Estimates, from a fitted model

compound | ML-estimated shear modulus [GPa]
Pd2SiO4 44.9
Pt0.2Rh0.8 132
Ba9Pr2Tl6Ge5Rh3 19.5
AlO2V2 93
Ba0.972Pb1.458Fe0.47Cd0.12Al1.98Si3O12 46.7
AlSiMo 123
LaHI4 7.1
Cr17Mn18 [#152] 77
SrCoF4 30.0
HfFe0.89Al1.11 80
SrEuGd2Fe2O8 66
VBiMn2O8 49.4
KH3Co 21.8
Ta3.66Sb0.34 75
Ti3Si0.8Ge0.2C2 139
NaI0.04Br0.96 11.2
TiAl5Co3Ni6 79
CrCoFe0.05Ni0.95 89
Cd2Sn 16.3
Si3Mn3Sc2Fe3 84
Yb2Ta3Ge5 [P4/mnc] 61
Fe3Ni4 [#139] 73
PrAgGe 45.7
Ti6AlGeC4 134
HfIn 59
Rh0.3Ir0.7 201
Ce2BaFe2O7 63
ZrZnCu2Sb2 40.7
Zr0.2Hf0.8C0.98 [#225] 186
Sr3KCeRu3S11 21.6
Mo8Se 96